Approximate values from a learned model for real and hypothetical materials (not calculations):

Crystal & Space group & System & Method & Remark & Result \\
\hline
Ba6PdPt2 & P-31m & - & ML-r²SCAN+rVV10 & - & G 7.2 GPa \\
NiPtCuAl & F-43m & - & ML-r2SCAN meta-GGA & - & formation energy per atom -0.55 eV atom⁻¹ \\
orthorhombic LaRhO3 (110)/cubic Gd2O3 (110) junction & - & - & ML-r²SCAN+rVV10 & this method failed a lab check & ideal work of separation 2.40 J m⁻² \\
(11-20) Y2PdTe surface & R3m & - & ML-r²SCAN+rVV10 & - & WF 3.31 eV \\
cubic PbS (111)/cubic HoNiSb (110) junction & - & - & ML-r²SCAN+rVV10 & this method failed a lab check & ideal work of separation 1.29 J m⁻² \\
ScIn3Se6 & R3m & point defect V_In, at the allowed chemical potentials that minimize its formation energy & ML-r²SCAN+rVV10 with HSE06 band edges & further charges may be stable & midgap formation energy 1.49 eV \\
VIr & Pmma & - & ML-PBEsol + SOC & - & room-temperature resistivity 36.0 μΩ·cm \\
glassy Si0.73Hf0.27Ox & - & - & ML-r²SCAN+rVV10 & a learned potential made the glass & mass density ρ_m 3.84 g/cm^3 \\
PtAl2 on top of AlP (001) & - & - & ML-r²SCAN with HSE06 band edges & this method failed a lab check & Schottky barrier Φ_n 0.81 eV \\
IrSi & P213 & (210) surface & ML-r2SCAN meta-GGA & - & WF 4.98 eV \\
LaMn2Si2 & I4/mmm & (011) surface & ML-r2SCAN meta-GGA & - & WF 3.40 eV \\
MgZnO2 & Pmc2_1 & point defect Rh_Mg & an ML model of the study of a defect (r²SCAN, against HSE06's band edges, with one trapped carrier's self-interaction removed) & further charges may be stable & energy of formation of the defect with the Fermi energy at the gap centre, in the growth limit that favours it 1.55 eV \\